Estimates for ideal, clean interfaces

crystal; functional; remark; W_sep [J/m²]
Cmcm ZrSi2(010) on R-3m Ba3As2O8(01-12); estimated r2SCAN+rVV10; this method failed a lab check: work of separation; 1.13
Mg3BN3(10-10) covered by ZrB2(11-20); estimated r2SCAN+rVV10; this method failed a lab check: work of separation; 2.47
Sr3Ti2O7(001) covered by Ca4Al6O13(100); estimated r2SCAN+rVV10; -; 1.34
Pm-3m YMg(100) on Fm-3m Mg2Si(110); estimated r2SCAN+rVV10; this method failed a lab check: work of separation; 1.92